Estimates from a network trained on simulations for real and hypothetical materials (not simulated directly):

ML-DFT-r2SCAN run on ScPt2Al (Fm-3m) finished: electron-phonon resistivity at 300 K = 23.7 μΩ·cm
ML-DFT-PBEsol run on SrCu12Ge4Au2 (P-4m2) finished: electron-phonon resistivity at 300 K = 15.8 μΩ·cm
ML-DFT-r2SCAN run on Pt4 Sn3 Tb6 (I4/mcm, #140) finished: electron-phonon resistivity at 300 K = 104 μΩ·cm
ML-DFT-r2SCAN run on Ga1 Nb1 O2 Pd3 S1 (Pmm2, #25) finished: electron-phonon resistivity at 300 K = 40.0 μΩ·cm
ML-DFT-r2SCAN run on Pd4 Y3 Zn4 (Immm, #71) finished: electron-phonon resistivity at 300 K = 32.7 μΩ·cm
ML-DFT-r2SCAN run on Ni1 Rh1 Y1 (Pnma, #62) finished: electron-phonon resistivity at 300 K = 42.2 μΩ·cm
ML-DFT-r2SCAN run on LaAuSb2 (P4/nmm) finished: electron-phonon resistivity at 300 K = 35.0 μΩ·cm
ML-DFT-PBEsol run on Cd3 Cr2 Ir2 Ti3 (P-1, #2) finished: electron-phonon resistivity at 300 K = 69 μΩ·cm